Surrogate-model predictions

With ML-predicted r2SCAN, we obtain for lutetium migration by the interstitial mechanism in SiC (space group P63mc) (4H, charge +1) a kinetic barrier to long-range diffusion of 2.14 eV.
With ML-predicted HSE06, we obtain for C in interstitial configuration, q = +4 in Al2O3 (space group C2/m) (θ-phase) an activation energy for migration of 1.73 eV.
With estimated r2SCAN, we obtain for O atom at an interstitial site carrying total charge -2 in GaN (space group P63mc) (wurtzite) a migration energy of 1.62 eV.
Calculations on interstitially diffusing In in the +1 charge state in Y3Al5O12 (garnet) with estimated r2SCAN yield a kinetic barrier to long-range diffusion of 0.76 eV.